Properties predicted by machine learning for known or invented materials

With ML-r²SCAN, we obtain for YCl₂Ru₃ [P4/mmm, #123] a min. plasma freq. of 1.01 eV.